{"formula": "Al4SnO7", "sg": "Pmn21", "case": "interstitial Ag, in the growth that favours it most", "xc": "ML-r²SCAN with HSE06 band edges", "remark": "further charges may be stable", "formation energy with Fermi level in mid gap [eV]": 1.33}
{"formula": "Bi2S6O21", "sg": "No. 2", "case": "O-site F, at the defect's most favorable μ limit", "xc": "ML-r²SCAN with HSE06 band edges", "remark": "further charges may be stable", "formation energy with Fermi level in mid gap [eV]": 0.66}
{"formula": "C13H15N2O5PS", "sg": "No. 2", "case": "H on the C site, at the defect's most favorable μ limit", "xc": "ML-r²SCAN with HSE06 band edges", "remark": "further charges may be stable", "formation energy with Fermi level in mid gap [eV]": 1.09}
{"formula": "lithium aluminum disulfide", "sg": "No. 33", "case": "S interstitial, at the defect's most favorable μ limit", "xc": "ML-r²SCAN with HSE06 band edges", "remark": "further charges may be stable", "formation energy with Fermi level in mid gap [eV]": 1.53}
{"formula": "SrP2F12", "sg": "No. 2", "case": "P-site Ge, at the defect's most favorable μ limit", "xc": "ML-r²SCAN+rVV10 with HSE06 band edges", "remark": "further charges may be stable", "formation energy with Fermi level in mid gap [eV]": -0.32}
{"formula": "La2PtS4", "sg": "P4/nmm", "case": "Sn on S's site, in the growth that favours it most", "xc": "ML-r²SCAN with HSE06 band edges", "remark": "further charges may be stable", "formation energy with Fermi level in mid gap [eV]": 2.23}
{"formula": "scandium orthoniobate", "sg": "No. 13", "case": "Nb-site Zr", "xc": "an ML model of the study of a defect (r²SCAN, against HSE06's band edges, with one trapped carrier's self-interaction removed)", "remark": "further charges may be stable", "defect's formation energy in mid-gap, under the growth that favours it [eV]": -0.10}
{"formula": "BaTe4O9", "sg": "No. 15", "case": "Ba-site Sc, at the defect's most favorable μ limit", "xc": "ML-r²SCAN with HSE06 band edges", "remark": "further charges may be stable", "formation energy with Fermi level in mid gap [eV]": 2.01}